# Approximate values from a learned model for real and hypothetical materials

With ML-PBEsol + SOC, we obtain for PtAu (Fddd) a phonon-limited resistivity at 300 K of 8.8 μΩ cm.

With ML-DFT (r2SCAN), we obtain for La<sub>21</sub>In<sub>15</sub>Si<sub>2</sub>Rh<sub>3</sub>Au<sub>4</sub> (R-3m, no. 166) a bulk modulus of 57 GPa.